Rough figures, taken from calculations and perturbed at random.

The approximate DFT (r2SCAN) data give the migration barrier (in all three dimensions) for vacancy-mediated Sb diffusion on the Si sublattice in Si (No. 227, diamond-cubic, q = +1) as 1.25 eV.
The approximate hybrid DFT (HSE06) prediction for the migration barrier (along [0 0 1]) of diffusion of interstitial Mn in ZrSiO4 (No. 141, zircon-type, q = +3, unpaired electrons: 4) is about 0.6 eV.
Entry for diffusion of interstitial Br in TiO2 (titanium oxide) (No. 136, rutile, q = +1): approximate DFT (r2SCAN) migration barrier (in all three dimensions) = 0.75 eV.
This section concerns diffusion of interstitial Ag in Al2O3 (aluminum oxide) (No. 167, corundum, q = +2, unpaired electrons: 1), whose migration barrier (in all three dimensions) in approximate DFT (r2SCAN) is about 1.6 eV.
The approximate DFT (r2SCAN) number for the migration barrier (in all three dimensions) of vacancy-mediated F diffusion on the O sublattice in In2O3 (indium oxide) (No. 206, bixbyite, q = +1) (remark: r2SCAN's barrier changed by -0.48 eV from the smaller supercell to the larger, so it may not be converged in the cell's size; The final single points moved r2SCAN's barrier by +0.17 eV, so it depends on the k-points, or on which electronic state a run finds; At the lowest form or the saddle a carrier is only weakly bound, and spreads over much of the supercell) is 1.54 eV.
Within the approximate hybrid DFT (HSE06) approximation, the migration barrier (in all three dimensions) for diffusion of interstitial Zr in TiO2 (titanium oxide) (No. 141, anatase, q = +4) takes the value 2.2 eV.
Q: What is the approximate DFT (r2SCAN) migration barrier (in all three dimensions) for diffusion of interstitial Pd in ZnS (zinc sulfide) (No. 216, zinc-blende, q = 0)? A: about 0.1 eV.
Approximate DFT (r2SCAN) predicts the migration barrier (within the (0 0 1) plane) for diffusion of interstitial Si in ZnO (zinc oxide) (No. 186, wurtzite, q = +4) to be about 2.14 eV.
When vacancy-mediated Mn diffusion on the W sublattice in W (No. 229, bcc) is treated with approximate DFT (r2SCAN), the migration barrier (in all three dimensions) is about 2.23 eV.
Here the migration barrier (within the (0 0 1) plane) for vacancy-mediated B diffusion on the C sublattice in SiC (No. 186, 4H, q = -1) is given by approximate hybrid DFT (HSE06) as about 4.18 eV.
The entry for Mn migration by the interstitial mechanism in GaAs (F-43m, zinc-blende, charge +2, unpaired electrons: 5) records the approximate hybrid DFT (HSE06) migration barrier (in all three dimensions) as about 0.56 eV.
Q: What is the approximate DFT (r2SCAN) migration barrier (in all three dimensions) for diffusion of interstitial C in ZnSe (zinc selenide) (No. 216, zinc-blende, q = 0, unpaired electrons: 2) (remark: If the spin changes on the way, to 0 unpaired electrons, the barrier in r2SCAN could be as low as 0.99 eV; If the spin changes on the way, to 0 unpaired electrons, the barrier in HSE06 could be as low as 0.88 eV; In r2SCAN, in the smaller cell, this record's own spin lies at only 0.86 eV at the highest saddle of the path with 0 unpaired electrons)? A: about 1.48 eV.
Applied to diffusion of interstitial Ni in ZrSiO4 (No. 141, zircon-type, q = +2, unpaired electrons: 2), approximate hybrid DFT (HSE06) gives the migration barrier (along [0 0 1]) as 0.43 eV.
